crystal	space group	functional	ionization energy [eV]
rhombohedral Bi9 H11 Se8 (10-14) surface	R-3m, no. 166	ML-r²SCAN+rVV10	4.90
hexagonal Al1 Ba1 N7 Si4 (11-20) surface	P6_3mc, no. 186	ML-DFT (r2SCAN)	5.81